| formula | symmetry | theory | result |
|---|---|---|---|
| orthorhombic GaFeSr2S5 | Cmc21 | ML-HSE | optical permittivity ε_opt 5.86 |
| tetragonal ZnMgTh2As2N2 | P-4m2 | ML-r²SCAN | optical dielectric constant calculated with r2SCAN 9.9 |